Estimates for ideal, clean interfaces

surrogate r2SCAN+rVV10 predicts that Fm-3m GeTe(100)/I4/mmm Ba2SnO4(001) has a work of separation (WoS) of 0.78 J m-2.

surrogate r2SCAN+rVV10 predicts that Pm-3m TiTc(100) on F-43m TbNiSb(110) (remark: this method failed a lab check: work of separation) has a work of separation (WoS) of 3.4 J m-2.

surrogate r2SCAN+rVV10 predicts that the SrMoO3(110)/Rh(111) interface (remark: this method has passed no lab check, and failed one on pairs that react) has an interfacial cleavage energy of 2.23 J m-2.

surrogate r2SCAN+rVV10 predicts that I4/mcm Fe2B(001) on Fm-3m Pd(111) has a work of separation (WoS) of 4.53 J m-2.

surrogate r2SCAN+rVV10 predicts that P4/nmm InBi(001)/Pm-3m PrMg(100) has a work of separation (WoS) of 1.67 J m-2.

surrogate r2SCAN+rVV10 gives Pnma ZrPtGe(001)/R-3m SrNiF6(11-20) (remark: this method failed a lab check: work of separation) a work of separation (WoS) of 3.5 J m-2.

surrogate r2SCAN+rVV10 predicts that P63/mmc Tl(0001)/P4/nmm LaCuOSe(101) (remark: this method failed a lab check: work of separation) has a work of separation (WoS) of 0.68 J m-2.

surrogate r2SCAN+rVV10 predicts that the layered boron nitride-type BN(0001)/Pt(001) interface (remark: this method failed its lab check) has an interfacial cleavage energy of 0.49 J m-2.

surrogate r2SCAN+rVV10 predicts that P4/nmm CuMnAs(100)/I4/mmm NbGa3(001) has a work of separation (WoS) of 2.62 J m-2.

surrogate r2SCAN+rVV10 predicts that P6/mmm VB2(10-12)/Fd-3m Si(100) (remark: this method failed a lab check: work of separation) has a work of separation (WoS) of 3.21 J m-2.

surrogate r2SCAN+rVV10 predicts that P63/mmc Re(0001) on Fm-3m K2PtCl6(100) (remark: this method failed a lab check: work of separation) has a work of separation (WoS) of 0.47 J m-2.

surrogate r2SCAN+rVV10 predicts that R-3c LaAlO3(11-20)/Pm-3m K3AuO(110) has a work of separation (WoS) of 0.65 J m-2.